props['DyCo6Ge6 (space group P6/mmm)']['ML-estimated lattice constant c'] = '4.909 ångströms'

props['AlBiTeI4 (space group I-4, no. 82)']['ML-estimated lattice constant c'] = '15.18 ångströms'